The numbers that follow are not calculations or measurements: all are machine-learned estimates of what the specified method would give. Some random noise has been added.

Our ML-DFT-HSE06 estimate of the complex binding energy (energy cost of separating the pair) for neutral defects for the Pd<sub>i</sub>–H<sub>i</sub> center in Ge is about 0.9 eV.
For the association energy (neutral defects, > 0 is attractive) of the Sn_Si–Sr_Ge center in zinc blende Si₀.₅Ge₀.₅ (ordered arrangement of the alloy atoms), ML-DFT-HSE06 yields 0.4 eV.
Method: ML-DFT-HSE06; property: neutral-interstitial binding energy; structure: a single Sn4V defect in germanium (Ge) with an interstitial Mn atom attached; value: 2.2 eV.
The binding energy of the complex (neutral pair from neutral constituents, positive if bound) that ML-DFT-HSE06 assigns to Sc on Si's site next to vanadium on Si's site in diamond cubic Si (Fd-3m) is about 3.2 eV.
The ML-DFT-HSE06 number for the interstitial detachment energy (cost of moving the added interstitial far from the cluster, all species neutral) of a single Sb4V defect in silicon with Mn at an interstitial site attached is 1.14 eV.
